Calculated results with some random noise added

approximate HSE gives the tin-niobium pair (SnHf–NbHf) in baddeleyite-type HfO2 a (−2/−3) charge transition level above the VBM of 5.13 eV.
approximate HSE gives the vacancy-silicon pair (VHf–SiHf) in ordered Hf0.5Zr0.5O2 (Pc) (alloy in an ordered configuration) (remark: the host may rearrange around Si_Hf–v_Hf(-1); Si_Hf–v_Hf(-4) may not be converged) a (−1/−4) charge transition level above the VBM of 1.99 eV.